PtSe2 monolayer/As(01-12) interface; ML-r2SCAN+rVV10; work of separation without relaxation: 0.37 J m-2
amorphous Co34H30N36 (2.098 g/cc); ML-r2SCAN+rVV10 (remark: a learned potential made the glass); ΔE_form: 0.07 eV per atom
amorphous Sb40Ge19S41; ML-r2SCAN+rVV10 (remark: a learned potential made the glass); ΔE_form: -0.09 eV per atom
orthorhombic silver thallium phosphide Ag2TlP2 (#63); ML-r²SCAN; shear modulus: 17.3 GPa
GaFeN2 (Pna21), temperature: 300; ML-r²SCAN; isotopically pure average lattice thermal conductivity at 300 K (r2SCAN, BTE): 93 W/(m K)
monoclinic Fe5SiO8 (#14); ML-r2SCAN+U; effective mass of electrons: 15.2 m₀
Al0.8125Ga0.1875Sb/GaAs0.0625P0.9375 on In0.1875Ga0.8125P(110); ML-HSE06+SOC (remark: this method failed a lab check); CBO (GaAs0.0625P0.9375 relative to Al0.8125Ga0.1875Sb): 0.74 eV
antiperovskite Co3InN; ML-r²SCAN; resistivity ρ at 300 K: 27.9 μΩ-cm
Co64Fe19Nb13B4 glass; ML-r²SCAN (remark: a learned potential made the glass); ΔE_form: 0.07 eV per atom
MgNi6Si6 (P6/mmm); ML-r²SCAN; bulk modulus B: 179 GPa
amorphous Zn59Ge28Hf9Sn4 oxide; ML-r²SCAN (remark: a learned potential made the glass); static dielectric constant ε0: 12.4
monoclinic NaCaPS4 (#11), interstitial S; ML-r2SCAN with HSE06 band edges (remark: further charges may be stable); trap level Et − Ev (0/+): 0.64 eV
tetragonal ordered ScIn0.5Al0.5 (#139), (100) facet; ML-RPBE; RPBE adsorption energy of C: 1.32 eV
RaEr2CoO5 (Immm); ML-HSE06 (remark: 4f levels left out); predicted bandgap: 3.36 eV
rhombohedral intermetallic Nb3Cr8Fe (#160), (0001) facet; ML-r²SCAN; DFT-r2SCAN adsorption energy of atomic hydrogen: -1.05 eV
monoclinic strontium gallium sulfide Sr3Ga2S6 (#15), (111) facet, from the bulk band edges; ML-r²SCAN; valence band maximum below the vacuum level: 5.26 eV